Task: estimate the ML-r²SCAN result for NaMg10AlZn2Pd5 (#6).
Answer: Debye temperature 304 K

Task: estimate the ML-r²SCAN result for CaCo2Ge2 (#129).
Answer: Debye temperature 354 K

Q: What does ML-r²SCAN give for SrHfCu2Si2 (#164)?
A: The Debye temperature is 372 K.

Q: What does ML-r²SCAN give for Li2PtSe2 (#36)?
A: The Debye temperature is 209 K.

Task: estimate the ML-r²SCAN+rVV10 result for K2Se2S (#12).
Answer: Debye temperature 198 K

Q: What does ML-r²SCAN give for YZrWIr (#107)?
A: The Debye temperature is 275 K.

Task: estimate the ML-r²SCAN result for Ca2Ga2Sn (#63).
Answer: Debye temperature 291 K

Q: What does ML-r²SCAN give for BaLi3GaS4 (P3221)?
A: The Debye temperature is 353 K.

Task: estimate the ML-r²SCAN result for Zn3Al (#47).
Answer: Debye temperature 216 K

Task: estimate the ML-r²SCAN result for Y4BP9O30 (#2).
Answer: Debye temperature 490 K

Task: estimate the ML-r²SCAN result for MgZr2In (#139).
Answer: Debye temperature 319 K

Task: estimate the ML-r²SCAN+rVV10 result for Ge2PdBi6 (P-3m1).
Answer: Debye temperature 135 K

Q: What does ML-r²SCAN give for CoPdPt (#160)?
A: The Debye temperature is 328 K.

Q: What does ML-r²SCAN give for Sc2MgNi2 (#71)?
A: The Debye temperature is 330 K.

Task: estimate the ML-r²SCAN result for Co2MnIn (P1).
Answer: Debye temperature 360 K

Task: estimate the ML-r²SCAN+rVV10 result for Ba2Bi3 (Immm).
Answer: Debye temperature 146 K

Q: What does ML-r²SCAN give for YZrCoTm2 (#119)?
A: The Debye temperature is 215 K.

Q: What does ML-r²SCAN give for SrSb2 (#194)?
A: The Debye temperature is 180 K.

Task: estimate the ML-r²SCAN result for Pd5Ni2Au2 (#2).
Answer: Debye temperature 267 K

Task: estimate the ML-r²SCAN result for Y12CrTeIr7Se4 (#160).
Answer: Debye temperature 269 K

Q: What does ML-r²SCAN give for Mg4Pd3Cu (#166)?
A: The Debye temperature is 301 K.

Task: estimate the ML-r²SCAN result for CaRuSb2Te6 (Pmc21).
Answer: Debye temperature 165 K

Task: estimate the ML-r²SCAN result for ScPdPtFe (F-43m).
Answer: Debye temperature 225 K

Q: What does ML-r²SCAN give for Li3Zn2In (#123)?
A: The Debye temperature is 323 K.

Task: estimate the ML-r²SCAN result for Bi6GeO8(PO4)2 (C2).
Answer: Debye temperature 286 K

Q: What does ML-r²SCAN+rVV10 give for Ta2GaBiSb (#123)?
A: The Debye temperature is 236 K.

Q: What does ML-r²SCAN give for NaTaAlC2N3 (#122)?
A: The Debye temperature is 368 K.

Q: What does ML-r²SCAN give for MgAlInIr2 (P3m1)?
A: The Debye temperature is 293 K.

Q: What does ML-r²SCAN give for Cs6MgAl2Te7S6 (#2)?
A: The Debye temperature is 131 K.

Q: What does ML-r²SCAN give for YAl2TeS3 (#1)?
A: The Debye temperature is 277 K.

Task: estimate the ML-r²SCAN result for Cu2GaZn3 (#115).
Answer: Debye temperature 296 K

Q: What does ML-r²SCAN give for Sr2PdSb2 (#12)?
A: The Debye temperature is 221 K.